## trigonal BaMg2Sb2 (0001)/orthorhombic YGe (001) junction, coincidence cell 3
ML-r²SCAN+rVV10 results
remark: this method failed a lab check
interface separation energy: 1.16 J/m²

## a-S87W13
ML-r²SCAN+rVV10 results
remark: a learned potential made the glass
material density: 2.97 g cm⁻³